Surrogate-model predictions

Crystal  Space group  System  Theory  Result
wurtzite GaN  P63mc  K on Ga's site next to Zn on Ga's site  surrogate HSE06  binding energy (positive if they attract) (K_Ga(-1) + Zn_Ga(-1) → K_Ga–Zn_Ga(-2)) 0.03 eV
4H-silicon carbide  -  N-Cu pair (N(C)–Cu(i))  ML-estimated HSE06  binding energy (positive if they attract) (N_C(+1) + Cu_i(-1) → N_C–Cu_i(0)) 1.1 eV
m-hafnium oxide  -  P-Zr pair (P(O)–Zr(Hf))  surrogate HSE06  binding energy (positive if they attract) (Fermi level at the conduction band's bottom) -0.04 eV
diamond cubic silicon  Fd-3m, no. 227  Cl-Fe pair (Cl(i)–Fe(i))  ML-estimated HSE06  binding energy (positive if they attract) (Fermi level at the valence band's top) 0.01 eV
monoclinic zirconia  P21/c, no. 14  Cr-O pair (Cr(i)–O(i))  ML-HSE06  binding energy (positive if they attract) (between neutral defects) 3.08 eV